crystal	symmetry	case	method	remark	result
Mg2BSbN4	Pmn21	Cr_B	an ML model of the study of a defect (r2SCAN, against HSE06's band edges)	further charges may be stable	ΔEf of the defect at midgap under optimal growth conditions for its formation 0.80 eV
Zn0.875Cd0.125Se/In0.5Al0.5As0.625Sb0.375 on InP(001)	-	-	ML-HSE06 with spin–orbit coupling	this method failed a lab check	ΔEc (In0.5Al0.5As0.625Sb0.375 relative to Zn0.875Cd0.125Se) 0.24 eV
Pbcn Mo2C(010) on I-4 Hg2GeSe4(001)	-	-	ML-r2SCAN+rVV10	this method failed a lab check	interfacial work of separation 2.40 J/m2
TaRbK2PoSe3 (0 0 1) surface	C2	-	ML-r2SCAN+rVV10	-	surface formation energy 0.25 J/m2
Ti3CSbN	P-3m1	-	ML-DFT-r2SCAN	-	bulk modulus B 175 GPa
Mg18GeSe6O13	P1	-	ML-r2SCAN+rVV10	-	bulk modulus B 102 GPa
Ru4Ce2Dy3 (3 1 0) surface	C2/m	-	ML-DFT-r2SCAN	-	vacuum work function 3.14 eV
PbZr7O16	P1	-	ML-DFT-r2SCAN	without LO-TO splitting	highest Γ-point phonon frequency 727 cm⁻¹
ErNaS2	R-3m	Ag_Na, at the defect's most favorable μ limit	ML-r2SCAN+rVV10 with HSE06 band edges	further charges may be stable	formation energy with the Fermi level at midgap 0.39 eV
MgPt6Al8	R-3	-	ML-DFT-r2SCAN	-	G-modulus 75 GPa
HgCd2ZnO4	I-4	-	ML-DFT-HSE06	-	estimated energy band gap 0.62 eV
monolayer HfS2/Ta(111)	-	-	ML-r2SCAN+rVV10	-	work of separation without relaxation 2.43 J/m2
In0.25Ga0.75As0.9375P0.0625/Ge on GaAs(110)	-	-	ML-HSE06 with spin–orbit coupling	this method failed a lab check	ΔEv (In0.25Ga0.75As0.9375P0.0625 relative to Ge) -0.47 eV
CdBiO4	C2/c	Bi on Cd's site	ML-DD-RSH-CAM	further charges may be stable	(+/0) CTL above the VBM 2.62 eV
CoSn2(101) [I4/mcm]/CoAl2O4(100) [Fd-3m] Schottky contact	-	-	ML-r2SCAN+rVV10 with HSE06 band edges	this method failed a lab check	electron Schottky barrier 2.83 eV
amorphous P11Te34Se55	-	-	ML-r2SCAN with HSE06's shift	a learned potential made the glass; this method failed a lab check	estimated optical band gap (Tauc) 0.91 eV
CsScIn2I4Br2	P1	Br vacancy	ML-r2SCAN+rVV10 with HSE06 band edges	further charges may be stable	(+/0) CTL above the VBM 1.58 eV
amorphous Si43B32Al25 oxynitride with 47% N	-	-	ML-r2SCAN with HSE06's shift	a learned potential made the glass; this method failed a lab check	estimated optical band gap (Tauc) 5.14 eV
Be2CaO3	Pnma	-	ML-DFT-r2SCAN	-	isotopically pure average lattice thermal conductivity at 300 K (r2SCAN, BTE) 8.3 W m⁻¹ K⁻¹
V2Ni2SrO8	R3	-	ML-r2SCAN+U	without LO-TO splitting	highest Γ-point phonon frequency 926 cm⁻¹
Y2Bi2O7	P21	-	ML-DFT-r2SCAN	-	hole effective mass mp* 7.6 m₀
Zr	P63/mmc	dilute Y solute	ML-DFT-r2SCAN	-	enthalpy of solution from the pure element 0.35 eV
TaHgO3	P41212	-	ML-DFT-HSE06	-	estimated energy band gap 3.77 eV
Fm-3m Al(100) on I-42d ZnGeAs2(101)	-	-	ML-r2SCAN+rVV10 with HSE06 band edges	this method failed a lab check	electron Schottky barrier 0.67 eV
Sc3SiN	Pm-3m	-	ML-DFT-PBEsol	-	estimated energy band gap 0.00 eV
NbZnNiN3	Cc	-	ML-DFT-HSE06	-	estimated energy band gap 2.34 eV
CaWO4(001) [I41/a]/V2O5(001) [P21/m] heterojunction	-	-	ML-r2SCAN+rVV10 with HSE06 band edges	-	ΔEv (CaWO4 relative to V2O5) 1.31 eV
W5Si3/Si(100) interface, with segregated H	-	-	ML-r2SCAN with HSE06 band edges	this method failed a lab check	electron Schottky barrier 0.58 eV
NiSb(10-11) [P63/mmc]/ZnTe(110) [F-43m] Schottky contact, coincidence cell 2	-	-	ML-r2SCAN+rVV10 with HSE06 band edges	this method failed a lab check	electron Schottky barrier 1.25 eV
InGaZnO4(11-20) [R3m]/Sr3SiO5(100) [P4/ncc] interface	-	-	ML-r2SCAN+rVV10	this method failed a lab check	interfacial work of separation 1.36 J/m2
Sn2Co2Y (1 0 0) surface	P4/nmm	-	an ML model of the study of adsorption in HSE06+D4 (starting from r2SCAN's structures)	-	OH adsorption energy (HSE06+D4) -1.49 eV
amorphous Co–La alloy (91 at.% Co and 9 at.% La)	-	-	ML-DFT-r2SCAN	a learned potential made the glass	mass density 8.34 g/cm3